ML-r2SCAN meta-GGA predicts that the amorphous HfSiO<sub>4</sub>/HfSn interface (remark: a learned potential made the glass; this method failed a lab check) has an effective work function of 4.17 eV. ML-r2SCAN+D4 predicts that orthorhombic barium iron telluride (Ba<sub>3</sub>FeTe<sub>2</sub>) in Fddd, orthorhombic has a formation energy of -1.21 eV/atom. ML-r2SCAN+rVV10 with HSE06 band edges predicts that a LaRu<sub>2</sub>(100) contact to Ba<sub>2</sub>MgWO<sub>6</sub>(110) (remark: this method failed a lab check) has an electron barrier of 0.31 eV. ML-r2SCAN+rVV10 with HSE06 band edges gives a B<sub>6</sub>P(01-12)/SrGd<sub>2</sub>O<sub>4</sub>(100) stack (remark: 4f levels left out) a valence offset (film less substrate) of 1.43 eV. an ML model of the study of a defect (r2SCAN+rVV10, against HSE06's band edges) gives interstitial H in TiSnO3 in R-3 (remark: further charges may be stable) a defect's formation energy in mid-gap, under the growth that favours it of 1.22 eV. ML-r2SCAN meta-GGA gives trigonal Pt-Cu-Zn compound Pt<sub>6</sub>Cu<sub>2</sub>Zn in P-31m, trigonal a predicted band gap of 0.00 eV. ML-r2SCAN+rVV10 gives Ca2AsI in R-3m a shear modulus of 23.2 GPa. ML-HSE06 hybrid DFT predicts that In-site Sn in monoclinic Ag<sub>2</sub>In<sub>2</sub>Se<sub>3</sub>S in C2, monoclinic (remark: further charges may be stable) has a transition level above valence band (+1/0) of 1.15 eV. ML-HSE06 hybrid DFT predicts that Cs21CaCd9Pb2I45 in Cmcm has a predicted band gap of 3.43 eV. ML-r2SCAN+U predicts that monoclinic NiRu<sub>3</sub>(PO<sub>4</sub>)<sub>4</sub> in Pm, monoclinic has a bulk modulus of 81 GPa. ML-r2SCAN meta-GGA predicts that monoclinic InB<sub>3</sub>N<sub>2</sub>O<sub>3</sub> in P2<sub>1</sub>/m, monoclinic has a static dielectric constant of 8.1. ML-r2SCAN with HSE06 band edges gives F on Se's site in AgInSe2 in Pna21 (in the growth that favours it most) (remark: further charges may be stable) a formation energy with Fermi level in mid gap of 1.00 eV. ML-RPBE gives a (0001) slab of hexagonal Pt-In-Sn compound Pt<sub>3</sub>InSn<sub>2</sub> in P6/mmm, hexagonal an adsorption energy of C by RPBE of 3.71 eV. ML-r2SCAN+rVV10 predicts that amorphous C<sub>49</sub>Si<sub>22</sub>B<sub>20</sub>N<sub>9</sub> (ρ = 3.048 g/cm³) (remark: a learned potential made the glass) has a formation energy of 0.16 eV/atom. ML-r2SCAN+rVV10, quasi-harmonic to first order predicts that SrInGe in C2/m has a mean linear thermal expansion at 300 K by r2SCAN of 15.4 10⁻⁶/K. ML-r2SCAN meta-GGA predicts that tetragonal Sc-W-Ni compound ScW<sub>2</sub>Ni<sub>9</sub> in P4/mmm, tetragonal has a plasma frequency of 2.94 eV. ML-r2SCAN meta-GGA predicts that monoclinic Cu<sub>3</sub>CrSeO<sub>3</sub> in C2/c, monoclinic has an electron effective mass of 2.44 m_e. ML-r2SCAN meta-GGA predicts that tetragonal Ni-Pd-Ir compound NiPd<sub>12</sub>Ir<sub>3</sub> in P4/mmm, tetragonal has a plasma frequency of 4.26 eV. ML-r2SCAN+rVV10 predicts that amorphous Ge44Sb24Te19Se13 (remark: a learned potential made the glass) has a formation energy of 0.06 eV/atom. ML-r2SCAN+rVV10 and HSE06 gives tetragonal AgMoPO<sub>4</sub>F<sub>2</sub> in I-4, tetragonal an electronic permittivity of 3.42. ML-r2SCAN+rVV10 predicts that orthorhombic Li<sub>3</sub>Cd<sub>4</sub>In<sub>4</sub>AgTe<sub>12</sub> in Amm2, orthorhombic (absolute temperature 300 K) has an isotopically pure lattice thermal conductivity of 1.57 W/(m K). ML-r2SCAN with HSE06 band edges gives Er on Mn's site in Ca6MnO7(OH) in I4mm (in the growth that favours it most) (remark: further charges may be stable) a formation energy with Fermi level in mid gap of 1.55 eV. ML-r2SCAN with HSE06's shift predicts that amorphous TiO<sub>2</sub>–ZrO<sub>2</sub>–Lu<sub>2</sub>O<sub>3</sub> (71 mol% TiO<sub>2</sub>, 19.7 mol% ZrO<sub>2</sub>, 9.3 mol% Lu<sub>2</sub>O<sub>3</sub>) (remark: a learned potential made the glass; this method failed a lab check) has a predicted Tauc gap of 4.18 eV. an ML model of a dielectric-dependent hybrid + spin-orbit coupling predicts that the interface of Ba<sub>0.5</sub>Sr<sub>0.5</sub>HfO<sub>3</sub> with KTa<sub>0.25</sub>Sb<sub>0.75</sub>O<sub>3</sub> grown on NdScO<sub>3</sub>(001) (remark: this method failed a lab check) has a hole barrier from the first layer into the second of 0.06 eV. ML-r2SCAN meta-GGA predicts that Cd3Rh4Ga2 in C2/m has a formation energy of -0.37 eV/atom. ML-r2SCAN+rVV10, quasi-harmonic to first order predicts that monoclinic Pu<sub>4</sub>As<sub>3</sub>Se in Pm, monoclinic has a mean linear thermal expansion at 300 K by r2SCAN of 11.1 10⁻⁶/K. ML-r2SCAN meta-GGA gives a (001) slab of tetragonal Th-Rh-Al compound ThRhAl<sub>5</sub> in P4/mmm, tetragonal a surface energy of 1.47 J/m2. ML-r2SCAN meta-GGA predicts that Nb and P on each other's sites in NbP in I41md (charge: 0) has an energy to exchange two nearby atoms of 7.16 eV. ML-r2SCAN+rVV10 predicts that trigonal GeSb<sub>4</sub>Te<sub>4</sub> in P-3m1, trigonal has a predicted band gap of 0.00 eV. ML-r2SCAN meta-GGA gives orthorhombic calcium gallium oxide (CaGa<sub>4</sub>O<sub>7</sub>) in Pmn2<sub>1</sub>, orthorhombic (remark: without LO-TO splitting) a highest zone-center phonon of 809 cm-1. ML-r2SCAN+rVV10 predicts that a Re(0001) coating on Sn-terminated Zr<sub>2</sub>SnC(0001) (211 MAX structure) (remark: this method failed a lab check) has a work of separation of 3.37 J/m². ML-r2SCAN+rVV10 with HSE06 band edges gives a Ga(010) coating on HfO<sub>2</sub>(111) (baddeleyite structure) an electron barrier of 1.72 eV.